Estimates for ideal, clean interfaces

Calculations on Pt3Sn(111) on Sn-ended SrSnO3(010) (orthorhombic perovskite structure) with ML-predicted r2SCAN+rVV10 (remark: this method failed a lab check: a work of adhesion's change between two substrates) yield a work of separation of 1.7 J/m². Calculations on a ZrSi₂ (001) (Cmcm)/Ti₅Si₃ (101̄0) (P6₃/mcm) junction with ML-predicted r2SCAN+rVV10 yield a work of separation of 3.8 J/m². With ML-predicted r2SCAN+rVV10, we obtain for R-3m PtCoO2(0001) on I4/mmm VNi3(112) a work of separation of 6.1 J/m². With ML-predicted r2SCAN+rVV10, we obtain for a Rb₂TeCl₆ (110) (Fm3̄m)/Tl₂PtCl₆ (110) (Fm3̄m) junction a work of separation of 0.4 J/m². With ML-predicted r2SCAN+rVV10, we obtain for a WC (112̄0) (P6̄m2)/Hf₅Te₄ (110) (I4/m) junction a work of separation of 2.3 J/m². With ML-predicted r2SCAN+rVV10, we obtain for a SrHg (100) (Pm3̄m)/BaSb₂O₆ (101̄2) (P3̄1m) junction (remark: this method failed a lab check: work of separation) a work of separation of 2.7 J/m². Calculations on a CuInSe₂ (110) (I4̄2d)/CaWO₄ (112) (I4₁/a) junction with ML-predicted r2SCAN+rVV10 yield a work of separation of 0.4 J/m². Calculations on a TiC (100) (Fm3̄m)/MnSb (101̄1) (P6₃/mmc) junction with ML-predicted r2SCAN+rVV10 yield a work of separation of 2.2 J/m². With ML-predicted r2SCAN+rVV10, we obtain for a Pd (111) (Fm3̄m)/HfO₂ (100) (Pca2₁) junction (remark: this method failed a lab check: work of separation) a work of separation of 1.4 J/m². Calculations on a SrZrO₃ (100) (Pm3̄m)/CuGaO₂ (112̄0) (R3̄m) junction with ML-predicted r2SCAN+rVV10 yield a work of separation of 1.5 J/m². Calculations on an Ag (100) (Fm3̄m)/BiVO₄ (110) (C2/c) junction with ML-predicted r2SCAN+rVV10 (remark: this method failed a lab check: work of separation) yield a work of separation of 0.7 J/m². Calculations on a CdCN₂ (011̄2) (R3̄m)/SrWO₄ (001) (I4₁/a) junction with ML-predicted r2SCAN+rVV10 yield a work of separation of 0.6 J/m². With ML-predicted r2SCAN+rVV10, we obtain for an YAlO₃ (100) (Pnma)/Gd₃NbO₇ (100) (Cmcm) junction a work of separation of 2 J/m². Calculations on a Ni₂In₃ (101̄0) (P3̄m1)/AuSn (0001) (P6₃/mmc) junction with ML-predicted r2SCAN+rVV10 yield a work of separation of 2.4 J/m². Calculations on a MoC (101̄0) (P6̄m2)/Li₂Se (110) (Fm3̄m) junction with ML-predicted r2SCAN+rVV10 (remark: this method failed a lab check: work of separation) yield a work of separation of 0.7 J/m². With ML-predicted r2SCAN+rVV10, we obtain for P6/mmm NbB2(10-11) on Fm-3m SnF3(110) (remark: this method failed a lab check: work of separation) a work of separation of 1.2 J/m².